Surrogate-model predictions

According to ML-r²SCAN+rVV10, P6/mmm YCu₅ (112̄1) deposited on P6̄m2 WN (101̄0) has a work of separation of 2.43 J/m².